# Approximate values from a learned model for materials that may not exist

ML-HSE gives BaVSi₂O₇ in #4 an electronic contribution to the dielectric constant of 3.08.

ML-HSE gives MgFe₂O₃ in #63 an electronic contribution to the dielectric constant of 4.37.

ML-r²SCAN gives potassium molybdate (K₂MoO₄) in #12 a r2SCAN high-frequency relative permittivity of 2.63.

ML-r²SCAN+U and HSE06 gives NaLaCoTaO₆ in #4 an electronic contribution to the dielectric constant of 4.93.

ML-r²SCAN+U and HSE06 gives Ba₃V₄Fe₆O₂₀ in #1 an electronic contribution to the dielectric constant of 4.51.

ML-HSE gives C₉H₁₁N₃O₂ in #2 an electronic contribution to the dielectric constant of 2.87.

ML-r²SCAN predicts that TaMoReS6 in P1 has a r2SCAN high-frequency relative permittivity of 11.4.

ML-HSE gives ZnPd(BO3)2 in R-3 an electronic contribution to the dielectric constant of 5.03.